Approximate values: calculated results with some random noise added.

Here the binding energy (positive if they attract) (S_C(+1) + Ti_Si(0) → S_C–Ti_Si(+1)) for the complex formed by S on the C site and Ti on the Si site in 4H-SiC is given by approximate HSE as about 1.63 eV.
Density functional theory with approximate r²SCAN puts the binding energy (positive if they attract) (Au_Si(0) + Ge_Si(0) → Au_Si–Ge_Si(0)) for the complex formed by substitutional Au and substitutional Ge in c-Si at 0.1 eV.
This section concerns the complex formed by substitutional Ge and substitutional Mg in cubic C (Fd-3m), whose binding energy (positive if they attract) (Ge_C(0) + Mg_C(0) → Ge_C–Mg_C(0)) in approximate r²SCAN is 2.23 eV.
Checked the approximate r²SCAN binding energy (positive if they attract) (C_O(+4) + H_i(+1) → C_O–H_i(+5)) for the complex formed by C on the O site and interstitial H in monoclinic HfO2 (P21/c) (remark: C_O–H_i(+5) may not be converged) and got -0.70 eV.
In the approximate HSE description of the complex formed by O on the P site and a Ga-site vacancy in zinc-blende GaP (remark: v_Ga can rearrange into a lower defect), the binding energy (positive if they attract) (Fermi level at the conduction band's bottom) is about 0.65 eV.
The binding energy (positive if they attract) (Ga_Si(0) + Ge_Si(0) → Ga_Si–Ge_Si(0)) that approximate PBE0 assigns to Ga on Si's site next to Ge on Si's site in alpha-quartz SiO2 (P3221) is about -0.1 eV.
Note on an oxygen–zinc divacancy in B4 ZnO: binding energy (positive if they attract) (Fermi level at mid-gap) with approximate HSE is 2.5 eV.
Within approximate HSE, the binding energy (positive if they attract) (Fermi level at the conduction band's bottom) for the complex formed by N on the O site and Si on the Hf site in polar orthorhombic HfO2 (Pca21) (remark: N_O–Si_Hf(-6) may not be converged; some electrons of N_O–Si_Hf(-6) may be the host's own) comes to about 0.49 eV.
Estimated binding energy (positive if they attract) (Mg_B(0) + Mg_B(0) → Mg_B–Mg_B(0)) for Mg on B's site next to Mg on B's site in h-BN (P63/mmc) (remark: Mg_B–Mg_B can rearrange into a lower defect) (approximate r²SCAN): 2.2 eV.
Approximate HSE puts the binding energy (positive if they attract) (Ge_Si(0) + v_N(+3) → Ge_Si–v_N(+3)) for the complex formed by Ge on the Si site and a N-site vacancy in beta-Si3N4 (P63/m) at about -0.19 eV.
We report the approximate HSE binding energy (positive if they attract) (Fermi level at the conduction band's bottom) for the complex formed by Be on the Ga site and P on the N site in wurtzite GaN (P63mc) (remark: Be_Ga–P_N can rearrange into a lower defect) as 0.0 eV.
